Estimates from a network trained on simulations

When a-HfSbCSe (atomic ratio Hf:Sb:C:Se = 46:16:31:7) is calculated with ML-r²SCAN (remark: a learned potential made the glass), the static dielectric constant is 19.2.
When Cd₂Nb₂O₇ (space group P2₁2₁2, no. 18) is calculated with ML-HSE, the static permittivity is 63.8.
When TiCr6P4 (space group I-43m) is calculated with ML-r²SCAN, the bulk modulus is 124 GPa.
We ran ML-r2SCAN+rVV10 with HSE06 band edges on the Nb₂CS₂/single-layer PdSe₂ contact (remark: this method failed a lab check) and found that its electron barrier is 1.73 eV.
When the R3̄c NdAlO₃(112̄0)/F4̄3m GaAs(110) heterojunction, lattice match 2 is calculated with ML-r2SCAN+rVV10 with HSE06 band edges (remark: 4f levels left out), the valence offset (film less substrate) is -3.80 eV.
When the (001) facet of InCrF₄ (space group C2/m, no. 12) is calculated with ML-r²SCAN, the ionization energy is 5.04 eV.
When Y₄Mg₈In₃Ag₇ (space group C2, no. 5) is calculated with ML-HSE, the estimated band gap is 0.00 eV.
We ran ML-r2SCAN+rVV10 on I4/mcm TlInO₂(100) with an I4/mcm CuAl₂(110) overlayer (remark: this method failed a lab check) and found that its work of separation is 1.46 J/m².
We ran ML-r2SCAN+rVV10 with HSE06 band edges on Pm3̄m FeCo(110)/Ia3̄ AgSbF₆(100) (remark: this method failed a lab check) and found that its electron barrier is 0.56 eV.
When amorphous Ga0.9Nb0.1O1.6 on GaAs is calculated with ML-r2SCAN with hybrid band edges (remark: a learned potential made the glass; this method failed a lab check), the electron barrier is 0.22 eV.
We ran ML-r²SCAN on Zn3Fe2CS8 (space group Pa-3) and found that its bulk modulus is 70 GPa.
We ran ML-r2SCAN+rVV10 on the Al(100)/single-layer PtS₂ contact and found that its unrelaxed work of separation is 0.82 J/m².
We ran ML-r2SCAN+rVV10 on C2/m CuAl(001) on Pnma GeSe(100) (remark: this method failed a lab check) and found that its work of separation is 1.20 J/m².
When the (011) facet of CuCoSnS₄ (space group Imma, no. 74) is calculated with ML-r2SCAN+rVV10, the ionization energy is 5.13 eV.
When Rh2AuSn4 (space group R-3m) is calculated with ML-r²SCAN, the plasma frequency is 5.72 eV.
We ran ML-r²SCAN on the (011̄2) facet of CuZnSeS (space group R3m, no. 160) and found that its surface energy is 0.46 J/m2.
When HfSiO₄ with a GaMg metal gate is calculated with ML-r²SCAN (remark: a learned potential made the glass), the unrelaxed work of separation is 1.29 J/m².
When BaAg₂SnS₄ (space group I222, no. 23) is calculated with ML-r2SCAN+rVV10, the estimated band gap is 0.77 eV.
We ran ML-r²SCAN on a ScCu₂Ga contact on Cd₂SeTe(110) and found that its interface energy is -0.33 J/m².
We ran ML-r2SCAN+rVV10 on C₁₁H₉F₂N₅OS (space group P1̄, no. 2) (at 300 K) and found that its isotopically pure lattice thermal conductivity is 1.52 W/(m K).
When La₃S₃GaPb₂ (space group P3̄, no. 147) is calculated with ML-r²SCAN, the plasma frequency is 2.14 eV.
When Al₂O₃ with a largely disordered Mg metal gate is calculated with ML-r²SCAN (remark: a learned potential made the glass; this method failed a lab check), the effective work function is 3.30 eV.
We ran ML-r2SCAN+rVV10 on In₂Te₅ (space group I4/m, no. 87) and found that its energy of formation is -0.31 eV/atom.
When a-Si–Sr–Zr–Al–O (20.1 at.% Si, 6.1 at.% Sr, 6.5 at.% Zr, 3.2 at.% Al and 64.1 at.% O) is calculated with ML-r2SCAN with HSE06's shift (remark: a learned potential made the glass; this method failed a lab check), the estimated Tauc gap is 5.90 eV.
We ran ML-r2SCAN+U on FrMnMo₂O₈ (space group C2/m, no. 12) and found that its estimated band gap is 1.74 eV.
When Ba4MnGe2S6F4 (space group Cmce) is calculated with ML-r²SCAN, the mean electron mass is 3.1 m_e.
When La₃TiAl₉Ga₄ (space group C2/m, no. 12) is calculated with ML-r²SCAN, the shear modulus is 50 GPa.
We ran ML-r2SCAN with HSE06 band edges on a Ta₂Si contact on N-terminated diamond(110) (remark: this method failed a lab check) and found that its electron barrier is 2.67 eV.
We ran ML-r²SCAN on S in Ru at 850 K and found that its free energy of segregation to grain boundaries is -1.63 eV.
When amorphous SiO₂/HfO₂ with a mixed-oxide dipole layer (50% Gd, 50% Sc, 3.6×10¹⁴ cations/cm²) is calculated with ML-r²SCAN (remark: a learned potential made the glass; this method failed a lab check; the HfO2 is largely crystalline), the threshold shift is -0.297 V.
When the (011) facet of AuSbS₃ (space group P2₁/c, no. 14) (from the bulk band edges) is calculated with ML-r2SCAN+rVV10, the ionization energy is 5.56 eV.
We ran ML-HSE on SrLaY₃Ge₃O₁₃ (space group P6₃, no. 173) and found that its electronic permittivity is 3.45.